Output of a DFT surrogate for real and hypothetical materials (not simulated directly):

Q: What does ML-DFT-r2SCAN give for melt-quenched amorphous Co60Fe8W32 (remark: a learned potential made the glass)?
A: The formation energy is 0.26 eV/atom.

Q: What does ML-r2SCAN+rVV10 give for MgAg(100) [Pm-3m] grown on calcium zirconate (100) [Pnma], coincidence cell 3 (remark: this method failed a lab check)?
A: The work of interfacial separation is 1.22 J/m^2.

Task: estimate the ML-r2SCAN+rVV10 result for Th3CeSr4P8 in #166.
Answer: effective mass of electrons 17.9 m_0

Task: estimate the ML-r2SCAN+rVV10 result for a titanium carbide (100) contact to ML platinum diselenide.
Answer: Wad (unrelaxed) 0.65 J/m^2

Task: estimate the ML-DFT-r2SCAN result for Au2Sn3Cd2Rb3K3 in #2.
Answer: hole effective mass 1.16 m_0

Task: estimate the ML-r2SCAN with HSE06 band edges result for vanadium at the Mn position in Sn2MnO4 in #135 (remark: further charges may be stable).
Answer: (0/-) charge transition level above the VBM 2.28 eV

Task: estimate the ML-RPBE result for the (111) surface of CuSnO3 in Ibca.
Answer: chlorine adsorption energy calculated with the RPBE functional 0.08 eV

Q: What does ML-r2SCAN+rVV10 with HSE06 band edges give for the gadolinium niobate (110) [C2/c]/barium trisulfide (100) [P-42_1m] heterointerface, coincidence cell 2 (remark: 4f levels left out)?
A: The valence band step from BaS3 to GdNbO4 is -1.84 eV.

Task: estimate the ML-r2SCAN+rVV10 result for the tantalum(110)–Pb-terminated tetragonal perovskite-structured lead titanate (100) interface (remark: this method failed a lab check).
Answer: work of separation (WoS) 1.48 J/m^2

Q: What does ML-r2SCAN with HSE06's shift give for glassy Ge0.95La0.05O1.975 (remark: a learned potential made the glass; this method failed a lab check)?
A: The estimated Tauc bandgap Eg is 4.78 eV.

Task: estimate the ML-r2SCAN+rVV10 result for Ag2SO3 in #14.
Answer: estimated band-gap energy 2.54 eV

Q: What does ML-DFT-r2SCAN give for melt-quenched amorphous Fe74Nb13P13 (remark: a learned potential made the glass)?
A: The formation energy is -0.05 eV/atom.

Task: estimate the ML-DFT-r2SCAN result for AuPd6Ba2Sb in #12.
Answer: ωp 2.68 eV

Task: estimate the ML-r2SCAN+rVV10 with HSE06 band edges result for the tantalum dioxide (100) [P4_2/mnm]/indium tantalate (110) [P2/c] contact (remark: this method failed a lab check).
Answer: electron barrier height 0.93 eV

Q: What does ML-r2SCAN+rVV10 with HSE06 band edges give for I41/amd Sn(100) on I-42d ZnSnAs2(101), fit 2 (remark: this method failed a lab check)?
A: The electron barrier height is 0.35 eV.

Task: estimate the ML-r2SCAN+rVV10 result for zinc sulfide (110) [F-43m] grown on tungsten disulfide (0001) [P6_3/mmc] (remark: this method failed a lab check).
Answer: work of interfacial separation 0.25 J/m^2